Estimated by a model fitted to DFT

formula & symmetry & system & method & remark & result \\
\hline
h-BN & - & S-Li pair (S$_\text{N}$–Li$_\text{i}$) & estimated HSE & shallow levels aren't counted & (0/1+) thermodynamic transition level below the conduction band edge 2.12 eV \\
β-Ga2O3 & C2/m & Zn on Ga's site next to interstitial Co & ML-HSE & shallow levels aren't counted & (1+/2+) thermodynamic transition level below the conduction band edge 3.78 eV \\
zincblende SiGe & F-43m, no. 216 & Bi-Mg pair (Bi$_\text{Si}$–Mg$_\text{Si}$), chemically ordered alloy & ML-predicted HSE & shallow levels aren't counted & (1-/0) thermodynamic transition level below the conduction band edge 0.99 eV \\
AlN & - & Hf-Mn pair (Hf$_\text{Al}$–Mn$_\text{Al}$) & ML-predicted HSE & shallow levels aren't counted & (2+/3+) thermodynamic transition level below the conduction band edge 5.6 eV \\
anatase TiO$_2$ & - & Ga-Y pair (Ga$_\text{O}$–Y$_\text{Ti}$) & ML-estimated HSE & shallow levels aren't counted & (0/2+) thermodynamic transition level below the conduction band edge 0.72 eV \\
diamond (C) & - & B-vacancy complex (B$_\text{C}$–Va$_\text{C}$) & surrogate HSE & shallow levels aren't counted & (3-/2-) thermodynamic transition level below the conduction band edge 0.52 eV \\
Si & - & H-Mn pair (H$_\text{Si}$–Mn$_\text{i}$) & estimated HSE & shallow levels aren't counted & (1-/0) thermodynamic transition level below the conduction band edge 0.15 eV \\
cubic Y2O3 & Ia-3 & Na on Y's site next to interstitial C & ML-predicted HSE & shallow levels aren't counted & (1-/0) thermodynamic transition level below the conduction band edge 2.28 eV \\
θ-Al$_2$O$_3$ & C2/m, no. 12 & S-Be pair (S$_\text{O}$–Be$_\text{i}$) & ML-HSE & shallow levels aren't counted & (0/2+) thermodynamic transition level below the conduction band edge 1.68 eV \\
bixbyite In$_2$O$_3$ & - & Se-C pair (Se$_\text{O}$–C$_\text{i}$) & ML-HSE & shallow levels aren't counted & (4+/6+) thermodynamic transition level below the conduction band edge 2.32 eV \\
HfZrO$_4$ & Pc, no. 7 & S-vacancy pair (S$_\text{O}$–Va$_\text{Zr}$), chemically ordered alloy & ML-HSE & shallow levels aren't counted & (0/2+) thermodynamic transition level below the conduction band edge 3.32 eV \\
GaN & - & Ta-W pair (Ta$_\text{Ga}$–W$_\text{Ga}$) & ML-HSE & shallow levels aren't counted & (2+/3+) thermodynamic transition level below the conduction band edge 1.41 eV \\
A-type La$_2$O$_3$ & - & Ca-F pair (Ca$_\text{La}$–F$_\text{O}$) & ML-predicted HSE & shallow levels aren't counted & (0/1+) thermodynamic transition level below the conduction band edge 4.77 eV \\
ZnSe & - & As-Mo pair (As$_\text{Zn}$–Mo$_\text{Zn}$) & surrogate HSE & shallow levels aren't counted & (1+/2+) thermodynamic transition level below the conduction band edge 1.52 eV \\
Ge & - & Ga-W pair (Ga$_\text{Ge}$–W$_\text{Ge}$) & surrogate HSE & shallow levels aren't counted & (0/1+) thermodynamic transition level below the conduction band edge 0.08 eV \\
zircon-type ZrSiO$_4$ & - & C-Fe pair (C$_\text{O}$–Fe$_\text{Zr}$) & surrogate HSE & shallow levels aren't counted & (2-/1-) thermodynamic transition level below the conduction band edge 2.33 eV \\
monoclinic HfO$_2$ & P2$_1$/c, no. 14 & Br-C pair (Br$_\text{O}$–C$_\text{Hf}$) & estimated HSE & shallow levels aren't counted & (1-/1+) thermodynamic transition level below the conduction band edge 1.69 eV \\
HfSiO4 & I41/amd & Ag on Si's site next to Br on O's site & ML-predicted HSE & shallow levels aren't counted & (1-/0) thermodynamic transition level below the conduction band edge 5 eV \\
monoclinic ZrO2 & P21/c & Cu on Zr's site next to P on Zr's site & ML-estimated HSE & shallow levels aren't counted & (2+/3+) thermodynamic transition level below the conduction band edge 5.11 eV \\
4H-SiC & P63mc & vacancy of C next to interstitial Na & ML-HSE & shallow levels aren't counted & (0/1+) thermodynamic transition level below the conduction band edge 1.24 eV \\
wurtzite ZnO & P63mc & As on O's site next to C on O's site & ML-estimated HSE & shallow levels aren't counted & (1-/0) thermodynamic transition level below the conduction band edge 0.5 eV \\
quartz-type GeO$_2$ & - & Mo-vacancy pair (Mo$_\text{Ge}$–Va$_\text{Ge}$) & ML-HSE & shallow levels aren't counted & (3-/2-) thermodynamic transition level below the conduction band edge 0.59 eV \\
GaAs & - & F-Y pair (F$_\text{As}$–Y$_\text{Ga}$) & ML-HSE & shallow levels aren't counted & (0/1+) thermodynamic transition level below the conduction band edge 0.72 eV \\
tetragonal SrTiO$_3$ & - & Cd-Mn pair (Cd$_\text{Ti}$–Mn$_\text{i}$) & ML-estimated HSE & shallow levels aren't counted & (1+/2+) thermodynamic transition level below the conduction band edge 2.13 eV \\
alpha-quartz SiO2 & P3221 & Ba on Si's site next to interstitial F & ML-predicted HSE & shallow levels aren't counted & (2-/1-) thermodynamic transition level below the conduction band edge 3.91 eV \\
Si$_2$N$_2$O & Cmc2$_1$, no. 36 & B-Te pair (B$_\text{Si}$–Te$_\text{O}$) & ML-HSE & shallow levels aren't counted & (1-/0) thermodynamic transition level below the conduction band edge 4 eV \\
GaP & - & As-Ti pair (As$_\text{P}$–Ti$_\text{Ga}$) & ML-HSE & shallow levels aren't counted & (0/1+) thermodynamic transition level below the conduction band edge 1.28 eV \\